Throughout this document, values are a machine-learned model's estimates of what the named functional would produce, not calculations or measurements. Some random noise has been added.

For the binding energy (positive if they attract) (between neutral defects) of the Ag-Na pair (Ag_Ge–Na_i) in diamond-cubic germanium (Fd-3m), ML-predicted HSE06 yields about 1.3 eV.
Note that the ML-predicted HSE06 trap binding energy (last interstitial only, all species neutral, positive if trapped) for diamond cubic Si (Fd-3m, cubic) containing the Li interstitial attached to the dopant-decorated vacancy N2V is 2.26 eV.
According to ML-predicted HSE06, the binding energy (positive if they attract) (between neutral defects) for the Re_{Ge}-Scᵢ complex in zinc-blende SiGe (long-range-ordered alloy) equals 2.08 eV.
The table lists the ML-predicted HSE06 binding energy Eb for neutral defects (isolated defects minus complex) for Ru on Si's site next to Sb on Si's site in diamond cubic Si (Fd-3m) as 1.3 eV.
Within the ML-predicted HSE06 approximation, the binding energy (positive if they attract) (between neutral defects) for Sc on Si's site next to interstitial N in diamond cubic Si (Fd-3m) takes the value 2.1 eV.
The short answer is that the ML-predicted HSE06 overall cluster binding energy (all species neutral, positive when more stable than the fully separated parts) for a vacancy whose nearest neighbours include one Sb and two In in diamond-cubic germanium (#227) is 3.6 eV.
In ML-predicted HSE06, the association energy (neutral pair from neutral constituents, positive if bound) associated with a vacancy of Si next to Se on Si's site in zinc-blende SiGe (F-43m, an ordered alloy) is 2.19 eV.
For the complex formed when an interstitial Pt atom joins the dopant-decorated vacancy InV in Ge (germanium), the trapping energy (energy released when the neutral cluster binds one more neutral interstitial) expected from ML-predicted HSE06 is 3.2 eV.
Entry for the In4V cluster in germanium (Ge) after capturing the Au_i defect (remark: all defects neutral): ML-predicted HSE06 stepwise interstitial binding energy = 2.2 eV.
Next is a complex of one vacancy and two As and two Te on adjoining lattice sites in α-Ge (remark: all defects neutral), where ML-predicted HSE06 puts the cumulative binding energy at 7.8 eV.
For Se$_{\mathrm{Si}}$-Sc$_{\mathrm{i}}$ in zinc-blende Si$_{0.5}$Ge$_{0.5}$ (ordered alloy structure), the binding energy for neutral defects (> 0 is attractive) expected from ML-predicted HSE06 is about 1.4 eV.
In the ML-predicted HSE06 description of a single In2PV defect in diamond cubic Si (remark: all defects neutral), the overall binding energy is 5.09 eV.
For substitutional Hf on the Ge site adjacent to substitutional Sb on the Ge site in zincblende SiGe (an ordered alloy), the ML-predicted HSE06 binding energy (positive if they attract) (between neutral defects) is about 0.75 eV.
ML-predicted HSE06 capture energy (drop in energy on adding one neutral interstitial to the neutral cluster) for a single Au interstitial attached to the dopant-decorated vacancy C4V in silicon-I: 3.9 eV.
For the defect in diamond cubic elemental silicon made by adding interstitial S to the vacancy-centred S2V cluster, the capture energy (drop in energy on adding one neutral interstitial to the neutral cluster) expected from ML-predicted HSE06 is 4.2 eV.
